Estimated by a model fitted to DFT

[ML-r²SCAN+rVV10] P-3m1 HfTe2(0001) on P63/mmc Ti3AlC2(0001): interfacial work of separation = 1.86 J m⁻²
[ML-r²SCAN+rVV10] tetragonal WSi2(110)/hexagonal Nb2GaC(0001) junction: interfacial work of separation = 5.03 J m⁻²